Output of a DFT surrogate for real and hypothetical materials.

ML-r²SCAN+rVV10 run on VCl5 (Pnma, no. 62) finished: vibrational Helmholtz free energy at 200 K = 9.9 meV atom⁻¹
ML-r²SCAN+rVV10 run on YPS4 (P-1) finished: vibrational Helmholtz free energy at 200 K = 30.3 meV atom⁻¹
ML-r²SCAN+rVV10 run on NaLiCr2P4S12 (C2/c, no. 15) finished: vibrational Helmholtz free energy at 200 K = 33.9 meV atom⁻¹
ML-r2SCAN run on Cs2NaAsO4 (Cmc21, no. 36) finished: vibrational Helmholtz free energy at 200 K = 27.5 meV atom⁻¹
ML-r2SCAN run on EuCdSbCl (P4/nmm, no. 129) finished: vibrational Helmholtz free energy at 200 K = -19.5 meV atom⁻¹
ML-r²SCAN+rVV10 run on Rb2TaNiS4 (Fddd, no. 70) finished: vibrational Helmholtz free energy at 200 K = 2.8 meV atom⁻¹
ML-r²SCAN+U run on Zn2HfO4 (R3m) finished: vibrational Helmholtz free energy at 200 K = 46.9 meV atom⁻¹
ML-r²SCAN+U run on SrGa3Cr9O19 (P63/mmc, no. 194) finished: vibrational Helmholtz free energy at 200 K = 68.2 meV atom⁻¹
ML-r2SCAN run on TiV2O7 (Pa-3, no. 205) finished: vibrational Helmholtz free energy at 200 K = 61.3 meV atom⁻¹
ML-r²SCAN+rVV10 run on Ca3BiSb (Pmmn, no. 59) finished: vibrational Helmholtz free energy at 200 K = -10.3 meV atom⁻¹
ML-r²SCAN+U run on LiMoSiO4 (Pnma) finished: vibrational Helmholtz free energy at 200 K = 76.2 meV atom⁻¹
ML-r²SCAN+U run on LiLa4BiO8 (Cmmm) finished: vibrational Helmholtz free energy at 200 K = 31.7 meV atom⁻¹
ML-r²SCAN+rVV10 run on C5H4CoNO3Ta (P21/c) finished: vibrational Helmholtz free energy at 200 K = 156.8 meV atom⁻¹
ML-r2SCAN run on KTb2CuTe4 (Cmcm, no. 63) finished: vibrational Helmholtz free energy at 200 K = -19.8 meV atom⁻¹
ML-r2SCAN run on K2RuO3 (C2/c, no. 15) finished: vibrational Helmholtz free energy at 200 K = 34.9 meV atom⁻¹
ML-r2SCAN run on PdSn2 (Cmce) finished: vibrational Helmholtz free energy at 200 K = -15.2 meV atom⁻¹
ML-r2SCAN run on KBa3Zr3Ag12 (I-43m) finished: vibrational Helmholtz free energy at 200 K = -22.8 meV atom⁻¹
ML-r2SCAN run on GeO7 (C2, no. 5) finished: vibrational Helmholtz free energy at 200 K = 59.6 meV atom⁻¹
ML-r2SCAN run on Li3Sn (Cmcm, no. 63) finished: vibrational Helmholtz free energy at 200 K = 23.9 meV atom⁻¹
ML-r2SCAN run on MgGe23 (Pm-3n) finished: vibrational Helmholtz free energy at 200 K = 9.0 meV atom⁻¹
ML-r2SCAN run on Na2LiVO4 (Cmc21) finished: vibrational Helmholtz free energy at 200 K = 55.9 meV atom⁻¹
ML-r²SCAN+rVV10 run on In(TeO3)Cl (Pbca, no. 61) finished: vibrational Helmholtz free energy at 200 K = 38.2 meV atom⁻¹
ML-r2SCAN run on Pd5Se4 (P21/c, no. 14) finished: vibrational Helmholtz free energy at 200 K = 1.5 meV atom⁻¹
ML-r2SCAN run on BaRuVO6 (P3) finished: vibrational Helmholtz free energy at 200 K = 53.4 meV atom⁻¹